Machine-learning estimates

When SrCaTh2Si2Te2S4 [P-3m1] is calculated with ML-hybrid DFT (HSE06), the predicted E_gap is 0.78 eV.
We ran ML-hybrid DFT (HSE06) on Ca7Al2Zn21Sn [P4/mmm] and found that its predicted E_gap is 0.00 eV.
We ran ML-hybrid DFT (HSE06) on BaCaMgTe3 [Cmcm] and found that its predicted E_gap is 2.18 eV.
When Li2GaAlS4 [I-4] is calculated with ML-hybrid DFT (HSE06), the predicted E_gap is 4.39 eV.
When SnGeS2 [R3m] is calculated with ML-hybrid DFT (HSE06), the predicted E_gap is 0.83 eV.
When Sr3GeH2 [Cmcm] is calculated with ML-hybrid DFT (HSE06), the predicted E_gap is 0.77 eV.
We ran ML-hybrid DFT (HSE06) on Li3NiScVMo2O8 [C222] and found that its predicted E_gap is 2.33 eV.
We ran ML-hybrid DFT (HSE06) on CaPb2BiAuS5 [Cm] and found that its predicted E_gap is 1.46 eV.